These calculated values have been blurred a little, so none is exact.

In this work, the migration barrier for 3D diffusion for La migration by the interstitial mechanism in ZnS (F-43m, zinc-blende, charge +3) at the approximate r²SCAN level is 1.15 eV.
In the approximate r²SCAN description of migration of the W_{Ti}–V_{Ti} pair in anatase TiO2 (charge state -2), the migration energy (Em) parallel to [1 0 0] is about 2.29 eV.
The approximate HSE number for the migration energy (Em) parallel to [0 1 0] of Ti migration by the vacancy mechanism in Ga2O3 (C2/m, β-phase, on Ga's site, paired with a vacancy of Ga, charge -2) is about 2.43 eV.
In approximate r²SCAN, the migration barrier for 3D diffusion associated with Sn_{i} migration in 3C-SiC (charge state +2) (remark: The final single points moved r2SCAN's barrier by +0.29 eV, so it depends on the k-points, or on which electronic state a run finds; In r2SCAN another form that isn't compact lies up to 0.3 eV below the one that the barrier counts from; At the lowest form or the saddle a carrier is only weakly bound, and spreads over much of the supercell; At the highest saddle the closed shell isn't the lowest electronic state) is about 4.18 eV.
Going by approximate r²SCAN, the migration barrier for 3D diffusion for Co_{i} migration in zinc-blende GaSb (charge state +1, unpaired electrons: 2) (remark: The search reached its limit of time before it had tried every likely hop, so a lower path is likelier than usual) should be 0.6 eV.
The migration barrier for 3D diffusion that approximate HSE assigns to Al migration by the interstitial mechanism in GaAs (F-43m, zinc-blende, charge +1) is 1.71 eV.
If you need the migration barrier for 3D diffusion for N_{i} migration in α-quartz SiO2 (charge state -1) (remark: The lowest form's or the saddle's largest moves, in the smaller cell and then in HSE06, add up to over 0.8 Å, so HSE06's value is less sure), approximate r²SCAN gives 1.66 eV.
If approximate r²SCAN is used for H_{i} migration in zinc-blende ZnSe (charge state -1), the resulting migration barrier for 3D diffusion is about 0.64 eV.
For Ge_{i} migration in orthorhombic YF3 (charge state +4), we find the approximate HSE migration energy (Em) parallel to [0 1 0] to be about 2.17 eV.
Within the approximate HSE approximation, the migration barrier for 3D diffusion for In_{i} migration in fluorite-type CaF2 (charge state +1) (remark: r2SCAN's barrier changed by -0.34 eV from the smaller supercell to the larger, so it may not be converged in the cell's size) takes the value 1.58 eV.
Based on approximate HSE, the migration barrier for 3D diffusion for Ge_{i} migration in bixbyite Y2O3 (charge state 0) is estimated at about 1.3 eV.
Entry for As_{i} migration in polar orthorhombic HfO2 (charge state -1): approximate r²SCAN migration energy (Em) parallel to [1 0 0] = 0.58 eV.
As for Ga_{i} migration in diamond-cubic Ge (charge state +1), the migration barrier for 3D diffusion with approximate r²SCAN comes out at about 0.78 eV.
